These calculated values have been blurred a little, so none is exact.

Approximate HSE06 hybrid DFT Eb (positive means attraction) for neutral defects for B on the Si site next to the F interstitial (B_{Si}–F_{i}) in zincblende Si0.5Ge0.5 (ordered arrangement of the alloy atoms) (remark: B_Si–F_i(0) can rearrange into a lower defect; B_Si–F_i can rearrange into a lower defect; B_Si(-1) can rearrange into a lower defect; F_i can rearrange into a lower defect): 1.45 eV.
Within approximate HSE06 hybrid DFT, the E(solute at interface) − E(solute in bulk Si0.5Ge0.5) for C incorporated on Ge or Si sites at the boundary between the Si0.5Ge0.5 layer and the underlying Si(111) (impurity sheet density 1.95×10¹⁴ cm⁻²) (remark: the alloy is an ordered stand-in) comes to -0.1 eV.
Based on approximate dielectric-dependent hybrid + spin-orbit coupling, the valence band lineup (β-Al1.25Ga0.75O3 measured from β-AlIn0.25Ga0.75O3) for β-(Al0.625Ga0.375)2O3/β-AlIn0.25Ga0.75O3, (010) orientation, at the in-plane lattice constant of β-Ga2O3 (remark: this method failed a lab check: barrier for holes) is estimated at about -0.3 eV.
Next is Ga on the Si site next to N on the O site (Ga_{Si}–N_{O}) in α-quartz silicon(IV) oxide (P3_221, trigonal), where approximate HSE06 hybrid DFT puts the Eb (positive means attraction) for neutral defects at 0.98 eV.
Evaluating the energy on the substitutional site in the first atomic layer of Ge relative to the main interface site for substitutional Sn on the Ge site at the GaAs/Ge(001) interface (impurity sheet density 1.55×10¹⁴ cm⁻²) with approximate HSE06 hybrid DFT gives about 0.02 eV.
Note on FeNi(100) on a Pt2Si(112) substrate: work of separation W_sep with approximate r2SCAN+rVV10 is 3.41 J/m².
As for F on the O site next to S on the O site (F_{O}–S_{O}) in α-quartz silicon(IV) oxide (remark: F_O–S_O(+1) has rearranged away from the named sites; the host may rearrange around F_O–S_O(+2)), the (2+/+) thermodynamic transition level above the valence band edge with approximate PBE0 comes out at about 0.5 eV.
[approximate HSE06 hybrid DFT] The metastable (3-/4-) thermodynamic transition level below the conduction band edge for C on O's site next to Mg on Hf's site in HfZrO4 (Pc, an ordered alloy) is about 1.79 eV.
Method: approximate r2SCAN meta-GGA; property: metastable (2-/3-) thermodynamic transition level above the valence band edge; structure: O on N's site next to interstitial H in β-Si3N4 (P63/m); value: 4.9 eV.
In approximate r2SCAN meta-GGA, the grain boundary segregation energy per defect associated with a Σ9(114) grain boundary in W with Si at interstitial site 1 and C at interstitial site 3 is -1.63 eV.
Approximate r2SCAN meta-GGA E(impurity in Si0.75Ge0.25) − E(impurity in Si) for Br as an interstitial at the interface of Si0.75Ge0.25 on Si(110) (1.19×10¹⁴ per cm²) (remark: another sort of site lies lower; the alloy is an ordered stand-in): about -0.11 eV.
In approximate r2SCAN meta-GGA, the solute-vacancy binding energy (positive = attractive) associated with the Ti–vacancy pair moving on the Ta sublattice in elemental tantalum (Im-3m, cubic, bcc) is about 0.21 eV.
Checked the approximate PBE0 acceptor ionization energy (0/-) for Ga on the Al site next to Mg on the Al site (Ga_{Al}–Mg_{Al}) in theta-aluminum(III) oxide and got about 0.88 eV.
What does approximate HSE06 hybrid DFT give for the Eb (positive means attraction) for Fermi level in the middle of the gap of a vacancy of O next to a vacancy of O in cubic Y2O3 (Ia-3)? about -0.29 eV.
The entry for an interstitial hydrogen atom at the interface of AlAs grown on (001)-oriented GaAs (impurity sheet density 1.56×10¹⁴ cm⁻²) (remark: a nearly equal site gives another shift) records the approximate HSE06 hybrid DFT relative energy of the interface interstitial (main interface site as zero) as -0.01 eV.
